Estimates, from a fitted model

For each compound: ML-estimated formation enthalpy [eV atom⁻¹]; ML-estimated coefficient of thermal conductivity [W/(m K)]
Gd-Al compound Gd3Al11 (Immm, #71): -0.40, 21.6
BCo2Zn: -0.25, 38.3
Ni3F: -0.67, 51
chromium nitride Cr4N3: -0.56, 12.0
lithium antimonide LiSb: -0.44, 6.8
AgIn2RbS5Zn: -0.85, 0.77
O4RuS: -1.25, 6.6
calcium molybdenum oxide Ca2MoO5 (C2/m, #12): -2.84, 2.97
VSn3: -0.07, 4.47
BrOY: -3.31, 3.88
Cs2O13Te2Y4: -2.76, 1.94
Cl6PRb: -1.14, 0.84
copper bismuth antimonide Cu3BiSb3: -0.05, 23.1
NiPt2: -0.07, 74
Al4B2Ba3Ca2S14: -1.67, 0.88
Rh-Co compound Rh3Co: 0.01, 92
AlAsO (Pnma, #62): -1.74, 7.3
lithium magnesium silver antimonide Li9MgAgSb4: -0.64, 2.16
In-Ni compound In0.7Ni1.3: -0.15, 21.3
SZr3: -0.99, 4.54
Li-Sn compound Li1.23Sn0.77: -0.37, 19.3
titanium silicide Ti6Si5: -0.82, 10.0
cadmium silicide Cd2Si: 0.02, 7.4
Cu-Pd compound CuPd4: -0.05, 73